Surrogate-model predictions

I4/mcm W5Si3(101) on F-43m GaSb(110) by ML-estimated r²SCAN+rVV10 (remark: this method failed a lab check: work of separation) → work of separation 2.1 J/m²
Immm V3B4(110) on R-3m Sb(0001) by ML-estimated r²SCAN+rVV10 → work of separation 1.6 J/m²
Fm-3m Pt(100) on P63/mmc CrSb(10-10) by ML-estimated r²SCAN+rVV10 → work of separation 3.5 J/m²
TiSi2(001) (Cmcm)/SrMg2Sb2(10-11) by ML-estimated r²SCAN+rVV10 (remark: this method failed a lab check: work of separation) → work of separation 0.8 J/m²
body-centered cubic W(110)/Ba4As2O(001) by ML-estimated r²SCAN+rVV10 (remark: this method failed a lab check: work of separation) → work of separation 1.5 J/m²
YGe(001)/BaI2(100) by ML-estimated r²SCAN+rVV10 (remark: this method failed a lab check: work of separation) → work of separation 0.6 J/m²
P63/mmc Hf(10-10) on P2/c ScNbO4(010) by ML-estimated r²SCAN+rVV10 (remark: this method failed a lab check: work of separation) → work of separation 2.4 J/m²
Sn(110)/RbTbSe2(11-20) by ML-estimated r²SCAN+rVV10 (remark: this method failed a lab check: work of separation) → work of separation 0.6 J/m²
PdCoO2(01-12)/LaS(100) by ML-estimated r²SCAN+rVV10 → work of separation 2.6 J/m²
Nb(110) on C(0001) (graphite structure) by ML-estimated r²SCAN+rVV10 (remark: this method failed its lab check) → work of separation 1 J/m²
TiTc(100)/CuAu3(110) by ML-estimated r²SCAN+rVV10 → work of separation 3.9 J/m²
Al(111) on TiO2(100) (rutile structure) by ML-estimated r²SCAN+rVV10 (remark: this method failed a lab check: a work of adhesion's change between two substrates) → work of separation 1.2 J/m²
ZnTe(110)/Ba2ZnBi2(010) by ML-estimated r²SCAN+rVV10 → work of separation 0.4 J/m²
Cu(001) on Sn-ended SrSnO3(010) (orthorhombic perovskite structure) by ML-estimated r²SCAN+rVV10 (remark: this method failed a lab check: a work of adhesion's change between two substrates) → work of separation 1.7 J/m²
Fddd TiSi2(111) on Fm-3m Ca(111) by ML-estimated r²SCAN+rVV10 → work of separation 2 J/m²
TbMg(111)/BaS(100) by ML-estimated r²SCAN+rVV10 (remark: this method failed a lab check: work of separation) → work of separation 0.9 J/m²
Cmcm YSi(001) on Fm-3m ThSe(100) by ML-estimated r²SCAN+rVV10 → work of separation 1.2 J/m²
Co3O4(100)/AgGaS2(101) by ML-estimated r²SCAN+rVV10 → work of separation 1.8 J/m²
hexagonal Co(10-11)/KLaTe2(10-14) by ML-estimated r²SCAN+rVV10 (remark: this method failed a lab check: work of separation) → work of separation 1.4 J/m²
TiTe2(0001)/Nb3B2(100) by ML-estimated r²SCAN+rVV10 → work of separation 1.8 J/m²
Re(0001) deposited on PbF2(110) (fluorite type) by ML-estimated r²SCAN+rVV10 (remark: this method failed a lab check: a work of adhesion's change between two substrates) → work of separation 0.9 J/m²
SeO2(100)/AlN(11-20) by ML-estimated r²SCAN+rVV10 → work of separation 1.1 J/m²
Hf(10-10)/IrO2(110) by ML-estimated r²SCAN+rVV10 → work of separation 6.1 J/m²
Pd13Te3(100)/V(100) by ML-estimated r²SCAN+rVV10 → work of separation 4.5 J/m²
P63/mmc Tl(0001) on Pnma BaCO3(100) by ML-estimated r²SCAN+rVV10 (remark: this method failed a lab check: work of separation) → work of separation 0.4 J/m²
Rh(100)/Ti2GaN(0001) by ML-estimated r²SCAN+rVV10 → work of separation 6.7 J/m²
CaPdF6(11-20)/BeS(110) by ML-estimated r²SCAN+rVV10 → work of separation 1 J/m²
Fm-3m YH2(110) on Pnma BaCO3(101) by ML-estimated r²SCAN+rVV10 (remark: this method failed a lab check: work of separation) → work of separation 1 J/m²
I-42d AgAlSe2(110) on C2/m Y2Si2O7(010) by ML-estimated r²SCAN+rVV10 → work of separation 0.9 J/m²
Cu(100)/SrZn2As2(10-11) by ML-estimated r²SCAN+rVV10 (remark: this method failed a lab check: work of separation) → work of separation 1.4 J/m²
R-3m PtTe(0001) on Fm-3m VN(100) by ML-estimated r²SCAN+rVV10 → work of separation 0.9 J/m²
CoAl(110)/ZrGe(001) by ML-estimated r²SCAN+rVV10 → work of separation 2.6 J/m²